Estimates, from a fitted model

Columns: ML-estimated optical dielectric constant; ML-estimated band gap [electronvolts]
samarium iron bismuth oxide SmFeBi5O10 | 6.0 1.97
Dy2Se3 (dysprosium sesquiselenide) (I-43d) | 8.6 1.86
cerium titanium chromium oxide Ce2Ti4Cr3O21 | 4.62 2.03
La4Ge3S12 | 6.1 2.75
magnesium iron oxide Mg0.58Fe0.42O | 3.78 2.89
K6YbH13Pd2 | 3.21 2.30
barium copper iron oxide Ba2Cu2Fe12O22 | 5.5 1.84
BP0.99N0.01 | 8.6 2.05
SrCrAsO | 9.4 0.61
As2Ba0.8Zn0.2 | 10.5 0.84
GeO1.92S0.08 | 3.06 4.66
SnNCl (R-3m) | 4.64 2.53
terbium scandium manganese oxide Tb0.43Sc0.57MnO3 | 5.3 1.16
tantalum aluminum nitride Ta6Al3N13 | 8.7 1.78
ClIrN | 8.1 1.55
zinc bromide ZnBr | 4.16 3.55